Estimates, from a fitted model

# ML-estimated volume per atom V₀ [Å³]; ML-estimated thermal expansion coefficient [10⁻⁶/K]; ML-estimated thermal conductivity [W m⁻¹ K⁻¹]; ML-estimated bulk modulus [GPa]; ML-estimated hardness [GPa]
Cs2CaZrSi2O7F2 16.0 11.0 1.33 69 5.8
NaTa0.9Nb0.1O3 12.1 9.1 2.80 158 8.0
Pb4I6O 36 28.0 0.375 18.3 0.66
AgH9O6ClN2 9.8 28.7 0.84 20.4 0.54
Be4Zr2O7(OH)2 9.0 8.3 5.3 131 11
Sr2PEuO6 13.6 8.5 3.28 119 8.0
Mg0.96Cd0.04 23 24.6 96 35.8 0.64
Sm2SnO 23 13.4 10.5 84 3.2